| compound | space group | system | functional | result |
|---|---|---|---|---|
| orthorhombic Ca₂Nb₂V₂P₃Pt₂Rh₅ | Pmmm | neutral v(Pt) center, in the platinum-rich limit | ML-r2SCAN | formation energy E_f 2.34 eV |
| orthorhombic lutetium copper selenide (LuCuSe₂) | Pnma | - | ML-r2SCAN | incompressibility 67 GPa |
| triclinic Dy₂Co(SO₄)₂(TeO₃)₂ | P1̄ | - | ML-r²SCAN+U | electron effective mass 18.0 m₀ |
| HfGeO₄(112) with a Fe(110) overlayer | - | - | ML-r²SCAN+rVV10 with HSE06 band edges | Schottky barrier height for electrons 2.54 eV |